Predictions of a model fitted to DFT for materials that may not exist

When an interstitial H atom in SnTiO4 [#109] is calculated with ML-r²SCAN with HSE06 band edges (remark: further charges may be stable), the transition level above valence band (+1/0) is 3.19 eV.